# Predictions of a model fitted to DFT for known or invented materials (not calculations)

When monoclinic gallium orthoarsenate(120) surface (space group #13) (from the bulk band edges) is calculated with ML-HSE06, the VBM depth below vacuum is 9.62 eV.

When tetragonal SnZn2CuSe4(001) surface (space group #121) is calculated with ML-r²SCAN+rVV10, the γ_surf is 0.45 J/m2.

When amorphous Sr0.6Hf0.4O1.4 on InGaAs2 is calculated with ML-r²SCAN with hybrid band edges (remark: a learned potential made the glass; this method failed a lab check), the conduction band offset (insulator relative to the semiconductor) is 2.56 eV.

We ran an ML model of the study of adsorption in HSE06+D4 (starting from r²SCAN's structures) on tetragonal CuHf2Sb3(110) surface (space group #115) and found that its E_ads(H) from HSE06+D4 is -0.54 eV.